Machine-learning estimates, not calculations

formula, theory, remark, work of interfacial separation [J m⁻²]
film of BaNbO3(110) [Pm-3m] on niobium nitride (10-10) [P-6m2], surrogate r2SCAN+rVV10, -, 1.17
film of tungsten disilicide (101) [I4/mmm] on BaAl2Te4(100) [P4/nbm], surrogate r2SCAN+rVV10, this method failed a lab check: work of separation, 0.72
film of zirconium monotelluride (11-20) [P-6m2] on LiC(101) [Immm], surrogate r2SCAN+rVV10, this method failed a lab check: work of separation, 0.79
Pnma NiGe(001) on P-31m SrSb2O6(10-12), surrogate r2SCAN+rVV10, this method failed a lab check: work of separation, 1.74
film of vanadium aluminum carbide (0001) [P6_3/mmc] on Sr2Nb5O9(001) [P4/mmm], surrogate r2SCAN+rVV10, -, 2.29
film of Cu3Sn(001) [Pmmn] on Pt2Te3(0001) [R-3m], surrogate r2SCAN+rVV10, -, 0.66
film of NbRh3(111) [Pm-3m] on Y3Ge4(001) [Cmcm], surrogate r2SCAN+rVV10, -, 3.2
Pnma CaSc2O4(001) on R-3m NaTlO2(10-14), surrogate r2SCAN+rVV10, -, 0.91